Estimates for ideal, clean interfaces

With ML-r²SCAN+rVV10, we obtain for an YIr$_{2}$ (100) [Fd$\bar{3}$m]/Ta$_{2}$C (0001) [P$\bar{3}$m1] stack a work of separation of 5 J m⁻².